Approximate values from a learned model for real and hypothetical materials (not simulated directly).

ML-DFT (r2SCAN) run on monoclinic Y4NiBi (P21/m, No. 11) finished: estimated band gap = 0.0 eV